Properties predicted by machine learning (not simulated directly):

Formula, Space group, Method, Result
AcSeS, "Pnma, No. 62", ML-DFT-r2SCAN, low-frequency dielectric constant 19.9
LaUO₄, "R-3m, No. 166", ML-DFT-HSE06, predicted energy gap 2.73 eV